Neural-network predictions for known or invented materials (not calculations)

When the CdS0.875Te0.125/Cd0.4375Mg0.5625S0.0625Se0.9375 interface on a (110) InP substrate is calculated with ML-HSE06 + spin-orbit coupling (remark: this method failed a lab check), the conduction band offset of the second layer with respect to the first layer is 0.57 eV.

We ran ML-HSE06 + spin-orbit coupling on the Zn0.75Cd0.25S0.5Te0.5/cadmium sulfide interface on a (110) InP substrate (remark: this method failed a lab check) and found that its conduction band offset of the second layer with respect to the first layer is -0.65 eV.

We ran ML-HSE06 + spin-orbit coupling on In0.1875Ga0.8125N/InP on AlN(10−10) (remark: this method failed a lab check) and found that its conduction band offset of the second layer with respect to the first layer is 0.08 eV.

When Al0.625Ga0.375As0.8125Sb0.1875/Ge on GaAs(001) is calculated with ML-HSE06 + spin-orbit coupling (remark: this method failed a lab check), the conduction band offset of the second layer with respect to the first layer is -0.16 eV.

We ran ML-HSE06 + spin-orbit coupling on the Al0.625Ga0.375As/In0.125Ga0.875As0.8125P0.1875 interface on a (001) AlAs substrate (remark: this method failed a lab check) and found that its conduction band offset of the second layer with respect to the first layer is -0.36 eV.

When the InAs0.3125P0.6875/In0.875Ga0.125As interface on a (001) InAs substrate is calculated with ML-HSE06 + spin-orbit coupling (remark: this method failed a lab check), the conduction band offset of the second layer with respect to the first layer is -0.32 eV.

We ran ML-HSE06 + spin-orbit coupling on the Zn0.375Cd0.625S0.0625Se0.9375/Al0.4375Ga0.5625As0.625P0.375 interface on a (001) GaSb substrate (remark: this method failed a lab check) and found that its conduction band offset of the second layer with respect to the first layer is 0.29 eV.

When ZnS0.125Se0.875/Al0.625Ga0.375As0.125Sb0.875 on GaSb(110) is calculated with ML-HSE06 + spin-orbit coupling (remark: this method failed a lab check), the conduction band offset of the second layer with respect to the first layer is 1.07 eV.

We ran ML-HSE06 + spin-orbit coupling on the Hg0.6875Cd0.3125S0.0625Se0.9375/In0.625Ga0.375As0.6875Sb0.3125 interface on a (001) CdSe0.6875Te0.3125 substrate (remark: this method failed a lab check) and found that its conduction band offset of the second layer with respect to the first layer is 0.44 eV.

When the InAs0.375P0.625/GaAs0.5625Sb0.4375 interface on a (110) AlSb substrate is calculated with ML-HSE06 + spin-orbit coupling (remark: this method failed a lab check), the conduction band offset of the second layer with respect to the first layer is 0.03 eV.

We ran ML-HSE06 + spin-orbit coupling on the Zn0.125Mg0.875S/magnesium sulfide interface on a (001) GaAs substrate (remark: this method failed a lab check) and found that its conduction band offset of the second layer with respect to the first layer is 0.11 eV.

We ran ML-HSE06 + spin-orbit coupling on the In0.375Al0.125Ga0.5As0.8125P0.1875/In0.4375Al0.5625As0.4375P0.5625 interface on a (110) InP substrate (remark: this method failed a lab check) and found that its conduction band offset of the second layer with respect to the first layer is 0.50 eV.

When the GaAs0.1875Sb0.8125/indium arsenide interface on a (001) In0.25Al0.75As substrate is calculated with ML-HSE06 + spin-orbit coupling (remark: this method failed a lab check), the conduction band offset of the second layer with respect to the first layer is -0.89 eV.

We ran ML-HSE06 + spin-orbit coupling on InP/AlAs0.125Sb0.875 on Al0.3125Ga0.6875As(001) (remark: this method failed a lab check) and found that its conduction band offset of the second layer with respect to the first layer is 0.19 eV.

When the magnesium telluride/Hg0.5Cd0.5Se interface on a (001) GaAs substrate is calculated with ML-HSE06 + spin-orbit coupling (remark: this method failed a lab check), the conduction band offset of the second layer with respect to the first layer is -1.48 eV.

We ran ML-HSE06 + spin-orbit coupling on the Al0.0625Ga0.9375N/In0.1875Ga0.8125N interface on a (0001) Al0.1875Ga0.8125N substrate (remark: this method failed a lab check) and found that its conduction band offset of the second layer with respect to the first layer is -0.61 eV.

We ran ML-HSE06 + spin-orbit coupling on the In0.25Ga0.75As/Al0.3125Ga0.6875As interface on a (110) GaP substrate (remark: this method failed a lab check) and found that its conduction band offset of the second layer with respect to the first layer is 0.27 eV.

We ran ML-HSE06 + spin-orbit coupling on the gallium arsenide/In0.75Ga0.25As interface on a (001) GaAs substrate (remark: this method failed a lab check) and found that its conduction band offset of the second layer with respect to the first layer is -0.53 eV.

We ran ML-HSE06 + spin-orbit coupling on the In0.0625Al0.5Ga0.4375Sb/gallium antimonide interface on a (001) InAs substrate (remark: this method failed a lab check) and found that its conduction band offset of the second layer with respect to the first layer is -0.36 eV.

When In0.1875Ga0.8125N/In0.375Al0.625N on AlN(0001) is calculated with ML-HSE06 + spin-orbit coupling (remark: this method failed a lab check), the conduction band offset of the second layer with respect to the first layer is 0.10 eV.

When the GaAs0.25Sb0.75/Si0.8125Ge0.1875 interface on a (110) GaAs substrate is calculated with ML-HSE06 + spin-orbit coupling (remark: this method failed a lab check), the conduction band offset of the second layer with respect to the first layer is -0.14 eV.

When the In0.5625Ga0.4375As/Hg0.5Zn0.5Se interface on a (001) InP substrate is calculated with ML-HSE06 + spin-orbit coupling (remark: this method failed a lab check), the conduction band offset of the second layer with respect to the first layer is -0.24 eV.

When the MgS0.875Te0.125/In0.375Al0.1875Ga0.4375As interface on a (110) Ge substrate is calculated with ML-HSE06 + spin-orbit coupling (remark: this method failed a lab check), the conduction band offset of the second layer with respect to the first layer is -0.55 eV.

We ran ML-HSE06 + spin-orbit coupling on the Zn0.625Cd0.375Te/Zn0.75Mg0.25Te interface on a (001) ZnTe substrate (remark: this method failed a lab check) and found that its conduction band offset of the second layer with respect to the first layer is 0.30 eV.